{"compound": "VS", "space_group": "Pbcm", "method": "ML-DFT-r2SCAN", "shear elastic modulus [GPa]": 69}